| compound | theory | remark | estimated Eg (Tauc) [eV] |
|---|---|---|---|
| amorphous Zr48Al30Sr18La4 oxynitride with 38% N | ML-r²SCAN with HSE06's shift | a learned potential made the glass; this method failed a lab check | 3.52 |
| amorphous Ba37Cr34Hf29 oxynitride with 16% N | ML-r²SCAN with HSE06's shift | a learned potential made the glass; this method failed a lab check | 3.68 |
| a-Al₀.₆Si₀.₃₃B₀.₀₇O₁.₆₇ | ML-r²SCAN with HSE06's shift | a learned potential made the glass; this method failed a lab check | 6.16 |
| amorphous Al37Ta33Si30 oxynitride with 50% N | ML-r²SCAN with HSE06's shift | a learned potential made the glass; this method failed a lab check | 3.67 |
| amorphous aluminum magnesium oxynitride (Mg/(Al+Mg) = 0.19, N/(N+O) = 0.2) | ML-r²SCAN with HSE06's shift | a learned potential made the glass; this method failed a lab check | 4.49 |
| amorphous In55Mg20Y18N7 oxynitride with 48% N | ML-r²SCAN with HSE06's shift | a learned potential made the glass; this method failed a lab check | 2.06 |
| a-Y₀.₉₃Al₀.₀₇Ox | ML-r²SCAN with HSE06's shift | a learned potential made the glass; this method failed a lab check | 5.24 |
| a-Te₀.₄₈Bi₀.₃₈Hf₀.₁₄O₁.₈₁ | ML-r²SCAN with HSE06's shift | a learned potential made the glass; this method failed a lab check | 3.58 |
| a-Ga₀.₁Si₀.₄₂Te₀.₄₈ | ML-r²SCAN with HSE06's shift | a learned potential made the glass; this method failed a lab check | 1.07 |
| a-In₀.₄₉Sn₀.₃₂Si₀.₁₉O₁.₇₅ | ML-r²SCAN with HSE06's shift | a learned potential made the glass; this method failed a lab check | 2.63 |
| a-Ti₀.₅₆Te₀.₄₄O₂ | ML-r²SCAN with HSE06's shift | a learned potential made the glass; this method failed a lab check | 3.63 |
| a-Sn₀.₂₃Se₀.₄₄S₀.₃₃ | ML-r²SCAN with HSE06's shift | a learned potential made the glass; this method failed a lab check | 1.39 |